Estimates for ideal, clean interfaces

ML-predicted r2SCAN+rVV10 gives a C2/c Nb2O5(100)/C2/m Ca3V2O8(100) stack a work of separation of 1.04 J/m².
ML-predicted r2SCAN+rVV10 gives R-3 Pd20Te7(01-12) on Fm-3m Ag(100) a work of separation of 2.07 J/m².